manganese tin telluride (MnSn4Te5) (I4, #79) | ML-r2SCAN+rVV10 | CBM effective mass 0.24 m0
Na2Sr2CaLaF11 (P-1) | ML-DFT (r2SCAN) | CBM effective mass 13 m0
magnesium tin oxide (MgSn2O5) (C2/c, #15) | ML-DFT (r2SCAN) | CBM effective mass 0.3 m0
TlZrVO6 (I41) | ML-r2SCAN+U | CBM effective mass 1.1 m0
C5H12SnAs (P21/c, #14) | ML-r2SCAN+rVV10 | CBM effective mass 1.3 m0
indium tin niobium oxide (InSnNbO6) (P42nm, #102) | ML-DFT (r2SCAN) | CBM effective mass 0.9 m0
Rb3MgNi2F9 (P-3m1) | ML-r2SCAN+U | CBM effective mass 19 m0
LiBeP2O7 (P21/c) | ML-DFT (r2SCAN) | CBM effective mass 7 m0
Ca4 La9 Na3 S24 Se4 (P-1, #2) | ML-DFT (r2SCAN) | CBM effective mass 0.8 m0
lithium tantalum sulfide (Li3TaS4) (P-43m, #215) | ML-r2SCAN+rVV10 | CBM effective mass 1.9 m0
Cl2 O2 Pb4 S1 (C2/m, #12) | ML-r2SCAN+rVV10 | CBM effective mass 0.4 m0
Pd2P2O7 (P63) | ML-DFT (r2SCAN) | CBM effective mass 3 m0
Br1 H2 I1 Sr2 (P4mm, #99) | ML-r2SCAN+rVV10 | CBM effective mass 0.5 m0
MgMn8Si10O30 (P1) | ML-r2SCAN+U | CBM effective mass 12 m0
Co1 Ge3 O6 (Cmmm, #65) | ML-r2SCAN+U | CBM effective mass 0.5 m0
Li2CdTe2 (R3m) | ML-r2SCAN+rVV10 | CBM effective mass 0.19 m0
gold indium telluride (AuIn5Te8) (C2, #5) | ML-r2SCAN+rVV10 | CBM effective mass 0.11 m0
terbium nickel manganese oxide (Tb2NiMnO6) (P63/mmc, #194) | ML-r2SCAN+U | CBM effective mass 1.9 m0
CaCeO2Br (Cmc21) | ML-r2SCAN+U | CBM effective mass 0.8 m0
Li5Cu3O6 (P1) | ML-DFT (r2SCAN) | CBM effective mass 1.9 m0
N2 Na1 S6 Y1 (P-31c, #163) | ML-DFT (r2SCAN) | CBM effective mass 2.5 m0
tin platinum selenide (Sn2Pt2Se6) (Pc, #7) | ML-r2SCAN+rVV10 | CBM effective mass 0.5 m0
C16H11NOS2 (P-1, #2) | ML-r2SCAN+rVV10 | CBM effective mass 5 m0
rubidium platinum oxide (Rb2PtO2) (I4/mmm, #139) | ML-DFT (r2SCAN) | CBM effective mass 20 m0